compound  symmetry  system  functional  result
Sc₄AsTe₃  Immm  -  ML-r²SCAN+rVV10  cohesive energy Ec 4.83 eV atom⁻¹
CuMg₂F₈  C2/m  -  ML-r²SCAN and HSE06  optical birefringence 0.378
Se₁₃H₁₄O₅  P2₁  -  ML-r²SCAN+rVV10  energy distance from the lowest conduction band to the next 0.01 eV
AlGa₃In₄Ba₂  P4̄m2  -  ML-DFT (r2SCAN)  Im ε_inter at ħω = 0.5 eV 43.7
AlRu₅Ta₂B₂  P4/mbm  -  ML-DFT (r2SCAN)  lowest-energy plasmon 22.0 eV
Pt₃LiGe₂  Pmc2₁  -  ML-DFT (r2SCAN)  volume-normalised absorption cross-section of a small spherical particle in water over 400–700 nm 15.6 μm²/μm³
Lu₄GeO₈  P2/c  at 300 kelvin  ML-DFT (r2SCAN)  phonon frequency below which 50% of the heat is carried 49.2 cm^-1
PaScZn₂O₆  Fm3̄m  -  ML-DFT (r2SCAN)  predicted direct-gap volume deformation potential aV -1.38 eV